Estimates, from a fitted model

# ML-estimated band gap [electron volts]; ML-estimated Debye temperature [K]; ML-estimated mean atomic volume [Å³/atom]
Ag3NbS3.2Se0.8: 2.3, 180, 25.4
Ag2MgSiS4 (Pmn21): 3.2, 250, 21.4
Rb2Hg3Si2S8: 2.9, 170, 26.1
Cs<sub>2</sub>Nb<sub>0.92</sub>Ta<sub>0.08</sub>CuSe<sub>4</sub>: 2.2, 140, 33.3
BaMnFe<sub>2</sub>O<sub>6</sub>: 1.5, 410, 12.52
BeH<sub>2</sub>Se<sub>2</sub>: 4.0, 220, 17.99
Na<sub>2</sub>Cd<sub>3</sub>Si<sub>2</sub>S<sub>8</sub>: 3.2, 250, 23.2
RbGa2AgSe4: 1.9, 180, 27.6